Predictions of a model fitted to DFT (not simulated directly)

At the ML-r²SCAN level, YIrGeN(100) surface in P4/nmm shows a work function Φ of 3.66 eV.
According to ML-HSE, BaInGe₄N₇ in C2/m has an estimated VBM–CBM gap of 3.05 eV.